Approximate values: calculated results with some random noise added.

For a defect pair of a Si antisite on the N site and Hf substituting for Si in β-silicon nitride, approximate HSE06 gives the binding energy (neutral defects, isolated defects minus complex) as about 0.69 eV.
Property: lowest calculated energy vs. the NN pair (charge -1, separation 5.15 Å); system: N on O's site next to Y on La's site in hexagonal La2O3 (P-3m1); approximate r²SCAN value: 0.19 eV.
In this work, the binding energy ($\mathrm{Al_{Zn}}^{+1}$ + $\mathrm{H_{i}}^{+1}$ → ($\mathrm{Al_{Zn}}$-$\mathrm{H_{i}}$)$^{+2}$, isolated defects minus complex) for a defect pair of H in an interstitial position and Al substituting for Zn in wurtzite zinc(II) oxide at the approximate r²SCAN level is about -0.77 eV.
We report the approximate HSE06 metastable E$_c$ − ε(−1/0) for a defect pair of an In vacancy and N substituting for P in zinc blende indium(III) phosphide (remark: N_P–v_In(0) can rearrange into a lower defect; the host may rearrange around N_P–v_In(0); N_P–v_In can rearrange into a lower defect) as 0.78 eV.
Estimated ideal work of separation (unrelaxed) for 1L GeSe contacted by Co(0001) (remark: the sheet didn't stay whole) (approximate r²SCAN+rVV10): about 2.4 J m-2.
The value we adopt for the approximate HSE06 ε(−1/0) − E$_v$ of Li on Ga's site next to O on N's site in wurtzite GaN (P63mc) is about 0.00 eV.
